Estimates for ideal, clean interfaces

Q: What does surrogate r2SCAN+rVV10 give for the HgCdTe₂(100) [P4̄m2] [zincblende (110)]/Sm₂O₂S(011̄1) [P3̄m1] interface?
A: The work of separation per unit area is 0.3 J m⁻².

Task: estimate the surrogate r2SCAN+rVV10 result for Cd(0001) on SiO2(111) (α-cristobalite structure) (remark: this method failed a lab check: a work of adhesion's change between two substrates).
Answer: interface separation energy 0.4 J m⁻²